formula  space group  functional  estimated minimum direct band gap [eV]
CdSnCl6  P-31c  ML-HSE  4.21